These calculated values have been blurred a little, so none is exact.

What does approximate r2SCAN (VASP, on a learned potential's structure, cutoff ev: 450, mesh ang: 32, semicore: True) give for the E_seg per defect of a Mo Σ3(112) grain boundary with O at interstitial site 2 (3-fold supercell)? -1.81 eV.
The approximate r2SCAN (Ansatz, on a learned potential's structure, mesh ang: 32) data give the E_seg per defect for a Σ13(320) rhodium grain boundary with Si substituted at the spacious site, P substituted at the compressed site and one S atom in interstitial void 1 as about -1.3 eV.
Here the E_seg per defect for a Σ3(112) grain boundary in Mo with its roomy atom taken out and its tight atom taken out, in a 4-fold cell is given by approximate r²SCAN as about -0.7 eV.
Evaluating the E_seg per defect for a (20-23) GB in Ru with interstitial C at site 2 and S substituting for Ru at the compressed site with approximate r²SCAN gives -1.0 eV.
The approximate r2SCAN (Ansatz, mesh ang: 32) functional places the E_seg per defect for a Σ5 twist (100) grain boundary in Co with F in hole 3 and C for its roomy atom and B for its tight atom at about -0.99 eV.
The approximate r²SCAN number for the E_seg per defect of the Ir Σ19(331) GB + P (interstitial, site 1) is about -1.86 eV.
For reference, the approximate r2SCAN (Ansatz, on a learned potential's structure, mesh ang: 32) E_seg per defect for a Σ3(111) molybdenum grain boundary with sulfur segregated to interstitial site 1 is -2.53 eV.
The approximate LDA (VASP, on a learned potential's structure) number for the E_seg per defect of a (10-15) grain boundary in Ru, second form, with S in hole 1 is -2.20 eV.
At the approximate r²SCAN level, the E_seg per defect for a Σ27(552) grain boundary in Mo with O in hole 3 and its roomy atom taken out and S for its tight atom is about -2.4 eV.
With approximate r²SCAN, the E_seg per defect for a Σ9(221) grain boundary in Ir with its roomy atom taken out is -1.50 eV.
Estimated E_seg per defect for the Ir Σ5(310) GB with B and C interstitials at sites 1 and 2, respectively (approximate LDA (Quantum ESPRESSO, on a learned potential's structure)): about -1.5 eV.
Turning to Mo Σ3(110) twist GB with S_Mo (tight site), the approximate r²SCAN E_seg per defect amounts to about -0.48 eV.
Applied to the Co Σ19(331) GB + N (interstitial, site 1), approximate r²SCAN gives the E_seg per defect as about -1.15 eV.
Estimated E_seg per defect for the Ir Σ9(221) GB with Cl segregated to both the expanded and the compressed substitutional site (approximate r2SCAN (VASP, on a learned potential's structure, mesh ang: 32)): about -2.93 eV.
